# Output of a DFT surrogate for materials that may not exist (not first-principles results)

AgSO4 in #148, for T = 300 K by ML-r²SCAN → κ_lat 2.32 W/m·K
MgBCrO4 in #74, for T = 300 K by ML-r²SCAN+U → κ_lat 31.4 W/m·K
ScTeO3F in #52, for T = 300 K by ML-r²SCAN → κ_lat 2.25 W/m·K
NaInMn2Te4 in #82, for T = 300 K by ML-r²SCAN+rVV10 → κ_lat 2.18 W/m·K
Ga3V2Ta2Se11 in #9, for T = 300 K by ML-r²SCAN → κ_lat 4.1 W/m·K
MnSrF6 in #225, for T = 300 K by ML-r²SCAN+U → κ_lat 2.35 W/m·K
ScMg3CaNa3F14 in #14, for T = 300 K by ML-r²SCAN → κ_lat 1.79 W/m·K
BaS2P4O14 in #15, for T = 300 K by ML-r²SCAN+U → κ_lat 1.06 W/m·K